Machine-learning estimates, not calculations

ML-HSE06 gives one O atom in place of a host Se atom and one Mg atom in place of a host W atom on neighbouring sites in bulk 2H-WSe2 a binding energy for Mg_W(-1) + O_Se(0) → Mg_W–O_Se(-1) of 0.8 eV. estimated HSE06 predicts that an As atom occupying an O site paired with Mg at a Sc site in bixbyite Sc2O3 has a binding energy, neutral complex from neutral partners of 2.73 eV. ML-estimated HSE06 gives Mn occupying one Mg site paired with the Te-on-O substitution at nearest-neighbour distance in MgO (space group Fm-3m) a reaction energy gain for Mn_Mg(-1) + Te_O(0) → Mn_Mg–Te_O(-1) of 1.03 eV. ML-HSE06 gives Ga on Ge's site next to Se on Si's site in SiGe, ordered as zinc blende (the real alloy is random) a binding energy for Ga_Ge(-1) + Se_Si(0) → Ga_Ge–Se_Si(-1) of 0.47 eV. ML-HSE06 predicts that La on Zr's site next to interstitial N in monoclinic ZrO2 (space group P21/c) has a fixed-charge binding energy for La_Zr(+1) + N_i(+3) → La_Zr–N_i(+4) of 0.69 eV. estimated HSE06 predicts that an extra, interstitial N atom paired with an extra, interstitial N atom in diamond has a pair binding energy at total charge +1 of 3.87 eV. ML-predicted HSE06 predicts that Li on B's site next to Re on B's site in h-BN has an energy released by the reaction Li_B(-2) + Re_B(+1) → Li_B–Re_B(-1) of 2.58 eV. surrogate HSE06 predicts that a complex of Cl substituting for O and substitutional Se on the O sublattice in tetragonal SrTiO3 has a binding energy of the pair in charge state +7 of -0.09 eV. ML-HSE06 predicts that Be on Si's site next to Ge on Si's site in 3C-SiC has a binding energy of the complex formed via Be_Si(0) + Ge_Si(0) → Be_Si–Ge_Si(0) of -0.04 eV. ML-estimated HSE06 gives a single Li interstitial and the C-on-O substitution side by side in sapphire (Al2O3) a fixed-charge binding energy for C_O(+4) + Li_i(+1) → C_O–Li_i(+5) of -1.02 eV. ML-HSE06 predicts that a complex of a Mo_W substitution and a Se atom occupying a S site in tungstenite (WS2) (space group P63/mmc) has a pair binding energy for a Fermi level at the valence band's top of -0.1 eV. ML-predicted HSE06 gives the nearest-neighbour configuration of substitutional Sc on the Hf site and one Se atom in place of a host O atom in monoclinic HfO2 a binding energy (positive if they attract) (Fermi level at the host's own trapped hole's level) of 1.56 eV. ML-predicted HSE06 gives the Cl_O-O_i pair in A-La2O3 a binding energy of the neutral pair of 2.48 eV. ML-HSE06 gives substitutional Al on the Ga site in the first coordination shell of a single I atom replacing N in wurtzite GaN (space group P63mc) a binding energy (attraction positive) for Al_Ga(0) + I_N(0) → Al_Ga–I_N(0) of 0.24 eV. ML-estimated HSE06 gives the O_Ge-F_i pair in diamond-cubic Ge a binding energy evaluated at the valence band's top of 1.58 eV. estimated HSE06 predicts that Cd substituting for Ga as a nearest neighbour of one Ni atom in an interstitial position in zinc-blende GaAs (space group F-43m) has a complex binding energy with E_F at mid-gap of 0.18 eV. surrogate HSE06 gives an interstitial Na atom directly beside a single Ca atom replacing Si in alpha-quartz SiO2 (space group P3221) a binding energy with the Fermi level at the valence band's top of -0.02 eV. ML-estimated HSE06 predicts that Si on Be's site next to interstitial vanadium (V, which isn't a vacancy) in wurtzite BeO (space group P63mc) has a binding energy (neutral pair from neutral constituents, > 0 is attractive) of 2.3 eV. ML-HSE06 predicts that Cl occupying one S site directly beside Cl at an interstitial site in molybdenite (MoS2) (space group P63/mmc) has a stabilization energy of the pair in Cl_S(0) + Cl_i(-1) → Cl_S–Cl_i(-1) of 0.64 eV. estimated HSE06 predicts that the Ge_Ca-F_i pair in fluorite CaF2 has a reaction energy gain for Ge_Ca(+2) + F_i(-1) → Ge_Ca–F_i(+1) of 1.63 eV. estimated HSE06 gives Mo on Sn's site next to Na on Sn's site in rutile SnO2 a charge-neutral pair binding energy of 5.12 eV. surrogate HSE06 predicts that the S_O-V_Zr pair in zircon-type ZrSiO4 has a complex binding energy with E_F at the valence band's top of 4.15 eV. ML-predicted HSE06 gives the Sr_Hf-Te_O complex in HfZrO4 (space group Pc) (an ordered alloy) a fixed-charge binding energy for Sr_Hf(0) + Te_O(+4) → Sr_Hf–Te_O(+4) of 2.96 eV. surrogate HSE06 predicts that a complex of indium substituting for gallium and titanium at a gallium site in zinc-blende GaSb (space group F-43m) has a binding energy of the complex formed via In_Ga(0) + Ti_Ga(+1) → In_Ga–Ti_Ga(+1) of 0.01 eV.